Calculated results with some random noise added

Calculations on Nb_{Mo}-V_{Mo} in 2H-MoS2 [P63/mmc] with approximate DFT-HSE06 yield a binding energy (positive if they attract) (between neutral defects) of 0.63 eV.

Calculations on Ge_{i} diffusion in SnO2 [P42/mnm] (rutile, net charge +4) with approximate DFT-HSE06 yield a migration barrier (along [0 0 1]) of 0.85 eV.

Calculations on N_{O}-Sc_{Mg} in MgO with approximate DFT-HSE06 yield a binding energy (positive if they attract) (between neutral defects) of 4.8 eV.

With approximate DFT-HSE06, we obtain for F_{O}-Si_{Hf} in ferroelectric orthorhombic HfO2 (remark: some electrons of F_O–Si_Hf(-5) may be the host's own; F_O–Si_Hf(-5) may not be converged; the host may rearrange around F_O–Si_Hf(-5)) a binding energy (positive if they attract) (Fermi level at the conduction band's bottom) of 1.75 eV.

Calculations on Al_{Ti}-Ga_{Ti} in rutile TiO2 with approximate DFT-HSE06 (remark: sensitive to the host's soft mode) yield a binding energy (positive if they attract) (Fermi level at the host's own trapped electron's level) of 0.37 eV.

With approximate DFT-HSE06, we obtain for Ga on Si's site next to Sb on Si's site in diamond cubic Si [Fd-3m] a binding energy (positive if they attract) (Fermi level at the conduction band's bottom) of 0.36 eV.

With approximate DFT-HSE06, we obtain for Si_{La}-V_{O} in A-type La2O3 a binding energy (positive if they attract) (Si_La(+1) + v_O(+1) → Si_La–v_O(+2)) of 0.38 eV.

Calculations on Li on Ga's site next to N on O's site in β-Ga2O3 [C2/m] with approximate DFT-HSE06 yield a transition level above valence band (+3/+2) of 1.85 eV.

With approximate DFT-HSE06, we obtain for C_{O}-Ti_{In} in bixbyite In2O3 [Ia-3] a transition level above valence band (+2/+1) of 2.31 eV.

Calculations on Cd_{Ga}-Mg_{Ga} in GaP with approximate DFT-HSE06 yield a binding energy (positive if they attract) (Cd_Ga(-1) + Mg_Ga(-1) + 2 h⁺ → Cd_Ga–Mg_Ga(0)) of 0.34 eV.

With approximate DFT-HSE06, we obtain for Al_{Sc}-V_{Sc} in cubic Sc2O3 (remark: the host may rearrange around Al_Sc–v_Sc(+1)) a transition level below conduction band (+1/0) of 4.87 eV.

With approximate DFT-HSE06, we obtain for Ca_{Ga}-Fe_{Ga} in GaN a binding energy (positive if they attract) (between neutral defects) of 0.59 eV.

Calculations on Si_{B}-V_{N} in hexagonal BN with approximate DFT-HSE06 yield a binding energy (positive if they attract) (Fermi level at the conduction band's bottom) of 3.41 eV.

Calculations on Sb_{Ge}-V_{Ge} in Ge with approximate DFT-HSE06 yield a binding energy (positive if they attract) (Fermi level at the conduction band's bottom) of 1.63 eV.

With approximate DFT-HSE06, we obtain for F_{i}-F_{i} in low quartz (SiO2) (remark: the host may rearrange around F_i–F_i(0); F_i can rearrange into a lower defect) a binding energy (positive if they attract) (F_i(0) + F_i(0) → F_i–F_i(0)) of 1.99 eV.

Calculations on As_{i} diffusion in LaAlO3 [R-3c] (rhombohedral, triply positive) with approximate DFT-HSE06 (remark: At the highest saddle the closed shell isn't the lowest electronic state) yield a migration barrier (in all three dimensions) of 2.18 eV.